Output of a DFT surrogate for real and hypothetical materials (not calculations)

Calculations on orthorhombic Ga5Ag4Sn2PdAu6 (Immm) with ML-r²SCAN yield a reflectance at a wavelength of 550 nm of 73.3 %.
Calculations on triclinic Ba6Cu3Br2ClO6 (P1) (T = 300 K) with ML-r²SCAN yield a median velocity of the phonons responsible for heat conduction of 1.73 km/s.